Compound; Method; Remark; Work of separation per unit area [J m⁻²]
LaPd3 (100) with an YGe3 (010) overlayer, coincidence cell 2; ML-r²SCAN+rVV10; this method failed a lab check; 3.80
cubic C (111) with a Cu3NbS4 (100) overlayer; ML-r²SCAN+rVV10; this method failed a lab check; 1.47
TmMg (100) with a PtCoO2 (01-12) overlayer; ML-r²SCAN+rVV10; this method failed a lab check; 4.06
NiSi3P4 (100) with an InGa3N4 (010) [wurtzite (11-20)] overlayer; ML-r²SCAN+rVV10; this method failed a lab check; 1.70
VNi3 (112) with a trigonal La2O3 (0001) overlayer; ML-r²SCAN+rVV10; this method failed a lab check; 2.23
Pnma CaZrO3(100) on P21/c Ba2TiO4(10-1), fit 2; ML-r²SCAN+rVV10; this method failed a lab check; 1.59
Pnma Co2Si(001) on Amm2 La4O4Se3(010); ML-r²SCAN+rVV10; this method failed a lab check; 1.63
F-43m InSb(110) on F-43m ScNiSb(110); ML-r²SCAN+rVV10; this method failed a lab check; 1.87